ML-HSE06 gives amorphous La45Si42Ti13 oxynitride with 23% N (remark: a learned potential made the glass) a predicted electronic gap counting tail states of 3.82 eV.
ML-r2SCAN+D3 predicts that Ge15Si21Te64 glass (remark: a learned potential made the glass) has a predicted E_gap (excl. tail states) of 1.13 eV.
ML-HSE06 gives 44.3SiO2-19.8Al2O3-35.9MgO glass (mol%) (remark: a learned potential made the glass) a predicted electronic gap counting tail states of 5.34 eV.
ML-HSE06 gives Sb54Te31Se15 glass (remark: a learned potential made the glass) a predicted E_gap (excl. tail states) of 1.23 eV.